Surrogate-model predictions

1. 4H-SiC (P63mc, No. 186), vanadium interstitial paired with a sodium interstitial: ML-hybrid DFT (HSE06) binding energy Eb (positive = bound) for Na_i^+1 + vanadium_i^+2 → (Na_i-vanadium_i)^+3 -0.57 eV
2. ZrO2 (P42/nmc), palladium migration by the interstitial mechanism, tetragonal, charge +2: estimated HSE06 migration barrier 2.25 eV
3. monoclinic HfO2, -1 state of the Re_Hf-V_Hf pair: ML-predicted HSE06 migration enthalpy 3.44 eV
4. α-Al2O3 (R-3c), S on O's site next to interstitial Na: ML-HSE06 binding energy (positive if they attract) (S_O(0) + Na_i(+1) → S_O–Na_i(+1)) 0.2 eV